Crystal; Symmetry; Method; Remark; Result
P-3m1 SiTe2(0001)/F-43m AlP(111)A; -; ML-r2SCAN+rVV10 with HSE06 band edges; this method failed a lab check; n-type Schottky barrier height 1.17 eV
Ba2Ge4O9; #123; ML-r2SCAN+U; -; G 48.9 GPa